Machine-learning estimates for possibly hypothetical materials (not first-principles results).

formula; functional; result
Ta2O5(100) (C2/c)/BaSb2O6(11-20) (P-31m) heterostructure; ML-r2SCAN+rVV10 with HSE06 band edges; valence-band offset (Ta2O5 minus BaSb2O6) 0.81 eV
RbAgO(100) (I4/mmm)/RuSi(100) (P213) heterostructure; ML-r2SCAN+rVV10 with HSE06 band edges; valence-band offset (RbAgO minus RuSi) -1.66 eV